A fitted model's guesses for real and hypothetical materials:

Task: estimate the ML-DFT-r2SCAN result for Y₅Sc₅Cu₂Ag₂Te₂ [Pmm2].
Answer: bare Drude plasma energy 2.18 eV

Q: What does ML-DFT-r2SCAN give for the La-Ni-Ir-Ga compound LaNiIrGa₅ [Imm2]?
A: The bare Drude plasma energy is 4.45 eV.

Q: What does ML-DFT-r2SCAN give for the Zn-In-Ni-Pd compound Zn₁₂In₂Ni₃Pd [P31m]?
A: The bare Drude plasma energy is 5.60 eV.

Task: estimate the ML-DFT-r2SCAN result for the Sr-Co-Ir-Ga compound SrCoIr₂Ga₄ [R3̄m].
Answer: bare Drude plasma energy 3.56 eV